Approximate values from a learned model for known or invented materials (not simulated directly)

ML-r²SCAN run on VRh5Pt6 (Immm) finished: interband part of Im ε(ω) at a photon energy of 0.75 eV = 133
ML-r²SCAN run on La2Zn3 (Cmcm) finished: interband part of Im ε(ω) at a photon energy of 0.75 eV = 58
ML-r²SCAN run on Ga2ZrN2 (R-3m) finished: interband part of Im ε(ω) at a photon energy of 0.75 eV = 12
ML-r²SCAN run on SrZnIn3 (I-4m2) finished: interband part of Im ε(ω) at a photon energy of 0.75 eV = 20
ML-r²SCAN run on La2RhPt3Bi4 (P-4m2) finished: interband part of Im ε(ω) at a photon energy of 0.75 eV = 41
ML-r²SCAN run on Ba2Zn3In4Si (P-4m2) finished: interband part of Im ε(ω) at a photon energy of 0.75 eV = 36
ML-r²SCAN+rVV10 run on Hg4TeOS2 (I-42m) finished: interband part of Im ε(ω) at a photon energy of 0.75 eV = 3.9
ML-r²SCAN run on La2ZnAu4Sn3 (P-4m2) finished: interband part of Im ε(ω) at a photon energy of 0.75 eV = 31
ML-r²SCAN run on Y3Cu4Ag2 (C2/m) finished: interband part of Im ε(ω) at a photon energy of 0.75 eV = 57
ML-r²SCAN run on LaPtSn2 (Cmcm) finished: interband part of Im ε(ω) at a photon energy of 0.75 eV = 28
ML-r²SCAN run on Ca5Mg2Ge (Pbam) finished: interband part of Im ε(ω) at a photon energy of 0.75 eV = 43
ML-r²SCAN run on ZnIn9P2 (P4/mmm) finished: interband part of Im ε(ω) at a photon energy of 0.75 eV = 102